Surrogate-model predictions

AlN (P63mc), Ag migration by the interstitial mechanism, wurtzite, charge 0 by ML-estimated r2SCAN → migration barrier 0.68 eV
α-Al2O3 (R-3c), interstitial Be next to interstitial vanadium (V, which isn't a vacancy) by surrogate HSE06 (remark: shallow levels aren't counted) → transition level above valence band (+4/+3) 3.36 eV
zircon-type HfSiO4, V_O–Sc_Si center by ML-HSE06 (remark: shallow levels aren't counted) → transition level below conduction band (0/-1) 3.02 eV
β-Si3N4, Y_Si–Re_Si center by ML-predicted HSE06 → binding energy (positive if they attract) (between neutral defects) 2.88 eV